{"compound": "Y2ZnGa3Si2Ge2", "space_group": "No. 8", "method": "ML-r²SCAN", "modulus of rigidity [GPa]": 41}
{"compound": "LaCdAsTe", "space_group": "No. 164", "method": "ML-r²SCAN+rVV10", "modulus of rigidity [GPa]": 15}